Machine-learning estimates, not calculations

- α-Al₂O₃, N interstitial complexed with O-site F: ML-hybrid DFT (HSE06) binding energy (positive if they attract) (between neutral defects) 5.46 eV